Estimates, from a fitted model

Columns: ML-estimated Young's modulus [gigapascals]; ML-estimated formation enthalpy [eV/at.]; ML-estimated Debye temperature [K]; ML-estimated thermal conductivity κ [W/(cm K)]; ML-estimated volume per atom [Å³]
W2Ru: 326, 0.06, 355, 0.21, 15.11
RbGe4HO4: 45.0, -1.28, 260, 0.017, 17.91
Sc8Ti2In9N: 121, -0.66, 309, 0.044, 20.7
AlNSi: 236, -0.92, 782, 0.47, 13.28
Ba0.25Mg0.75HgS2: 49.7, -1.02, 209, 0.0057, 24.3
Ti2Si2Te3H3: 46.2, -0.46, 222, 0.049, 19.72
TiRhPb: 106, -0.43, 231, 0.029, 19.18
NbS0.784O0.196: 217, -1.26, 377, 0.12, 15.54
HfCeTaMgNbC5: 298, -0.64, 465, 0.10, 12.83
EuErLaLuSi4O14: 163, -3.52, 450, 0.033, 13.08
Cr2Si3Ba2N3: 153, -0.70, 376, 0.037, 16.51
Sc2Zr2O7: 251, -3.79, 643, 0.025, 11.97
ScRh2: 200, -0.66, 347, 0.22, 16.02
Yb3TaS7: 90, -1.85, 256, 0.010, 20.8
Ti0.65Ta0.11V0.2328Nb0.0072C: 470, -0.86, 811, 0.20, 10.21
Fe8Ni: 181, -0.01, 422, 0.57, 11.92
K1.1Bi0.9O3: 60, -1.31, 260, 0.024, 16.87
Hf3Se: 141, -0.74, 215, 0.024, 20.5
Ba4Si2H2O9: 81, -2.95, 317, 0.018, 14.70
Sc2MoC3: 320, -0.61, 678, 0.18, 11.69
B2GeMo5: 361, -0.36, 484, 0.22, 12.71
Ti0.77Zr0.23B2: 555, -1.07, 1107, 0.9, 8.94
NdCrHO5: 77, -2.34, 354, 0.021, 12.65
SrRbB7O12 (No. 15): 72, -2.78, 450, 0.029, 11.87
SH8C11O2 (P21): 13.4, -0.06, 273, 0.030, 10.56
Ce0.9Bi0.1Co1.83As2: 153, -0.76, 314, 0.030, 16.97
LaNi4Sb12 (No. 204): 121, -0.32, 271, 0.10, 23.0
Hf4ZrTiN4: 319, -1.63, 425, 0.18, 13.40
Ta18TiCu21: 201, -0.01, 318, 0.25, 14.81
S2Zr3: 159, -1.47, 355, 0.15, 19.05
CeGa4: 105, -0.50, 285, 0.17, 20.3
KORb (No. 64): 27.8, -1.25, 211, 0.015, 23.1